Within ML-HSE06 with spin–orbit coupling, the interface of In$_{0.125}$Ga$_{0.875}$As$_{0.8125}$P$_{0.1875}$ with In$_x$Ga$_{1-x}$P (x = 0.5625) on a (001) AlP$_{0.6875}$Sb$_{0.3125}$ substrate (remark: this method failed a lab check) is found to have a VBM of the first layer relative to the second layer of 0.40 eV.
Within an ML model of the study of adsorption in HSE06 (starting from r²SCAN+rVV10's structures), the (100) surface of TiV7C8 [Fm-3m] is found to have a ΔE_S* (HSE06) of -0.69 eV.